# Machine-learning estimates for materials that may not exist (not first-principles results)

Ga2AsP(001) with a Ti3SiC2 overlayer was studied in ML-r2SCAN, where its interfacial energy equals -0.86 J m⁻². Within ML-r2SCAN, GaN(0001) with an ErZn12 overlayer is found to have an interfacial energy of 1.23 J m⁻². 4H-SiC(000-1) with a ZrVSi overlayer was studied in ML-r2SCAN, where its interfacial energy equals 1.78 J m⁻². Within ML-r2SCAN, ZnO(0001) with a HfGa3 overlayer is found to have an interfacial energy of -2.27 J m⁻². Ga2AsSb(001) with a CuZn overlayer was studied in ML-r2SCAN, where its interfacial energy equals 0.89 J m⁻². InAlP2(001) with an ErZn12 overlayer was studied in ML-r2SCAN, where its interfacial energy equals 0.44 J m⁻². Within ML-r2SCAN, La3In on ZnO(10-10) is found to have an interfacial energy of -5.71 J m⁻². AlSb(001) with a ZrNi2Si2 overlayer was studied in ML-r2SCAN, where its interfacial energy equals 1.11 J m⁻². Within ML-r2SCAN, In2AsP(001) with a ScRh overlayer is found to have an interfacial energy of 0.21 J m⁻². LaTe on ZnO(000-1) was studied in ML-r2SCAN, where its interfacial energy equals -2.00 J m⁻². ZnTe(001) with a ScRh overlayer was studied in ML-r2SCAN, where its interfacial energy equals 0.50 J m⁻². Within ML-r2SCAN, Si(001) with a FeZn13 overlayer, with Li segregation is found to have an interfacial energy of 0.80 J m⁻². Within ML-r2SCAN, AlGaN2(000-1) with an AuCu overlayer is found to have an interfacial energy of 1.85 J m⁻². Yb3Si5 on ZnTe(001) was studied in ML-r2SCAN, where its interfacial energy equals 0.10 J m⁻². AlN(10-10) with a WN overlayer was studied in ML-r2SCAN, where its interfacial energy equals 0.41 J m⁻². Within ML-r2SCAN, Si(111) with a Zr5Ge3 overlayer, with S segregation is found to have an interfacial energy of -0.01 J m⁻².